Estimates, from a fitted model

ML-estimated band gap E_g [eV]:
K₀.₃Cs₁.₇P₂PdSe₆, 1.68
Si₀.₈₅C₀.₁₅, 0.93
MgMn2Pb2O7, 1.73
Cs0.6K1.4IrF6, 2.07
GdSI, 3.56
Rb₂Ni₃Se₄, 0.94
LaTmSe₃, 1.53
LaTlTe₃, 0.60
Ba₀.₉₂Sr₀.₀₈Li₂SnS₄, 3.08
PdS₁.₈₅O₀.₁₅, 0.97
tetragonal Lu₀.₃₇Pr₀.₆₃VO₄ (I4₁/amd), 3.44
Sb1.98Ni0.02S3, 1.67
Sr3MgTa2O9, 4.49
Ce₀.₈Eu₀.₂O₂, 2.99
Sr3FeS4Br, 1.57
Ca₃B₃Cu₆O₁₄, 2.27
Ag₀.₇K₀.₃GdC₂O₆, 4.39
Na₂Hg(GeS₃)₂, 2.69
K₁.₉Cs₀.₁Pb₃C₃O₉F₂, 4.33
Au3FeO6, 1.58
KInSnSe0.15S3.85, 2.46
Al₀.₇Ga₀.₃P, 2.44
CdTeBr, 2.17
MgLi₄(BS₃)₂, 3.89
Ag2MoP0.4I3.6O14, 2.91
Pnma LaAlFe2O6, 2.18
Ga₂In₄S₉, 2.64
GdBiTeO₆, 3.36
Dy₂Se₃O₁₂, 4.79
Al₀.₈In₁.₂O₃, 3.96
Cs₂VAgSe₄, 1.41
RuTlO₂, 0.81